# Predictions of a model fitted to DFT for real and hypothetical materials (not calculations)

crystal  space group  case  method  remark  result
LaIrAs  No. 194  (0001) slab  ML-r2SCAN meta-GGA  -  surface energy 1.4 J/m2
Al$_4$GeO$_8$  No. 12  interstitial O, in the growth that favours it most  ML-r2SCAN with HSE06 band edges  further charges may be stable  formation energy with Fermi level in mid gap 3.1 eV
non-crystalline GeSiAsS (atomic ratio Ge:Si:As:S = 7:15:65:13)  -  -  ML-r2SCAN+rVV10  a learned potential made the glass  formation energy -0.1 eV/atom
SnV2NS2  P-3m1  -  ML-r2SCAN meta-GGA  -  shear modulus 44 GPa
PtAs$_2$  No. 205  -  ML-r2SCAN meta-GGA  -  formation energy -0.6 eV/atom
non-crystalline Si–Mg–Ta–Ti–O (14.2 at.% Si, 10.3 at.% Mg, 7.5 at.% Ta, 3.6 at.% Ti and 64.5 at.% O)  -  -  ML-r2SCAN meta-GGA  a learned potential made the glass  predicted gap with tail states 3.4 eV
PtRuO3  P-31m  neutral O vacancy, O-rich  ML-r2SCAN+U  -  formation energy 3.5 eV
W(110)–Sr-terminated SrSnO$_3$(010) interface  -  -  ML-r2SCAN+rVV10 with HSE06 band edges  -  electron barrier -0.2 eV
Si13H17NO3  P-1  -  ML-r2SCAN+rVV10  -  electron effective mass 2.6 m_e
La$_3$Pr$_3$Fe$_2$Mo$_4$O$_{24}$  No. 2  -  ML-r2SCAN meta-GGA  4f levels left out  predicted band gap 1.9 eV
Li$_2$CaGaO$_4$  No. 4  -  ML-r2SCAN meta-GGA  -  electronic permittivity by r2SCAN 3.2
Ca$_3$Ta/amorphous Al$_2$O$_3$ gate stack  -  -  ML-r2SCAN meta-GGA  a learned potential made the glass  unrelaxed work of separation 2.8 J/m²
Ag$_3$Bi$_3$TiS$_8$  No. 2  -  ML-r2SCAN meta-GGA  -  electron effective mass 1.6 m_e
Ba$_4$InNbO$_8$  No. 65  (111) slab, from the bulk band edges  ML-r2SCAN meta-GGA  -  ionization potential 4.0 eV
SeCo3Al4  P4/mmm  -  ML-r2SCAN meta-GGA  without LO-TO splitting  highest zone-center phonon 415 cm-1
KCN$_4$HO$_5$  No. 9  -  ML-r2SCAN meta-GGA  -  hole mass 16 m_e
Mn$_2$GeO$_3$  No. 12  temperature: 300  ML-r2SCAN meta-GGA  -  mean lattice thermal conductivity with one isotope of each element at 300 K by the Boltzmann equation in r2SCAN 4 W/(m K)
ZrVSi  No. 62  (001) slab  an ML model of the study of adsorption in HSE06+D4 (starting from r2SCAN's structures)  -  adsorption energy of O by HSE06+D4 -3.1 eV
Mg2FeGe  P42/mmc  (112) surface  ML-r2SCAN meta-GGA  -  surface energy 1.0 J/m2
TiRh$_2$Zn  No. 225  (110) slab  ML-RPBE  -  adsorption energy of N by RPBE -0.3 eV
BaMg2Sn  P4/nmm  -  ML-GGA-PBEsol  -  resistivity at 300 K 58 μΩ cm
simmonsite Na$_2$LiAlF$_6$  -  -  ML-r2SCAN meta-GGA  -  electron effective mass 0.6 m_e
LaSn$_2$Se$_2$Br$_3$  No. 63  (010) slab  ML-r2SCAN meta-GGA  -  ionization potential 5.5 eV
amorphous Si29Ge34Te37  -  -  ML-r2SCAN+rVV10  a learned potential made the glass  formation energy 0.1 eV/atom